Q: What does ML-r²SCAN+rVV10 give for bilayer LaSe₃ (remark: this method failed a lab check)?
A: The separation energy per unit area is 0.343 J m⁻².

Task: estimate the ML-r2SCAN meta-GGA result for SrLa2O4 (space group Pnma).
Answer: m_h 3.7 m₀